In place of calculations or measurements, all entries below give a machine-learned model's estimate of what the named method would yield. Some random noise has been added.

System: the vacancy-dopant cluster P4V in Ge with a single O interstitial attached; functional: ML-HSE06; interstitial binding energy (relative to the existing neutral cluster and a distant neutral interstitial, positive if bound): about 1.4 eV.
The value we adopt for the ML-HSE06 pair stabilization energy (energy saved by combining two neutral defects into a neutral complex) of Ca at a site normally held by Ge and the Al-on-Si substitution in adjacent positions in the SiGe, ordered as zinc blende (the real alloy is random) lattice is 1.19 eV.
In the case of the Fe_Si substitutional defect in the first coordination shell of substitutional In on the Si site in SiGe, ordered as zinc blende (the real alloy is random) (remark: all defects neutral), the binding energy from ML-HSE06 is 0.2 eV.
The ML-HSE06 value of the pairwise binding energy for a pair of adjacent defects in Ge comprising one vanadium atom in place of a host Ge atom and Si on the Ge sublattice (remark: all defects neutral) is 0.5 eV.
With exchange and correlation described by ML-HSE06, the total binding energy (fully separated minus clustered, neutral charge states throughout) for a dopant-vacancy complex of composition As2ZnV in Si (Fd-3m) is about 5.50 eV.
[ML-HSE06] The defect-pair binding energy (all species neutral, positive for attraction) for a single Sn atom replacing Si and Fe occupying one Si site in adjacent positions in the SiGe, ordered as zinc blende (the real alloy is random) lattice is about 0.0 eV.
This section concerns a single Br atom replacing Si in the first coordination shell of Re at a site normally held by Si in SiGe (F-43m), whose neutral-pair binding energy (positive when the pair is more stable than its separate neutral parts) in ML-HSE06 is 2.0 eV.
ML-HSE06 association energy (energy released on pairing, with all species neutral) for a complex of a single Ni interstitial and a substitutional W atom at nearest-neighbour separation in Si (Fd-3m): 2.82 eV.
According to ML-HSE06, the association energy (energy released on pairing, with all species neutral) for SiGe (F-43m) containing La occupying one Si site and an interstitial Cr atom as nearest neighbours equals 1.8 eV.
The defect-pair binding energy (all species neutral, positive for attraction) that ML-HSE06 assigns to a complex of a single Hf interstitial and a single Sc interstitial at nearest-neighbour separation in SiGe, ordered as zinc blende (the real alloy is random) is 1.5 eV.
Applied to Ge (Fd-3m) containing Li substituting for Ge and an extra Mo atom between lattice sites as nearest neighbours, ML-HSE06 gives the binding energy (cost of moving the two defects far apart, all species neutral) as 2.49 eV.
ML-HSE06 | Co at an interstitial site paired with vanadium substituting for Ge at nearest-neighbour distance in SiGe, ordered as zinc blende (the real alloy is random) (remark: all defects neutral) | pairwise binding energy | about 1.3 eV
In the ML-HSE06 description of Al occupying one Ge site and one Sc atom in place of a host Si atom in adjacent positions in the SiGe, ordered as zinc blende (the real alloy is random) lattice, the complex binding energy (sum of the two neutral formation energies minus that of the neutral pair) is about 0.2 eV.
For the vanadium interstitial as a nearest neighbour of an extra Ni atom between lattice sites in Ge (remark: all defects neutral), ML-HSE06 gives the pairwise binding energy as 1.33 eV.
Modelling a pair of adjacent defects in germanium comprising Ag occupying one Ge site and the Li_i defect with ML-HSE06, one finds that the binding energy (cost of moving the two defects far apart, all species neutral) is 1.2 eV.
For the defect-pair binding energy of the 1NN complex of a single Pd atom replacing Si with the Fe interstitial in Si (remark: all defects neutral), ML-HSE06 yields 1.9 eV.
The table lists the ML-HSE06 complex binding energy (sum of the two neutral formation energies minus that of the neutral pair) for one N atom in place of a host Si atom and substitutional Sn on the Ge site in adjacent positions in the SiGe, ordered as zinc blende (the real alloy is random) lattice as 1.2 eV.
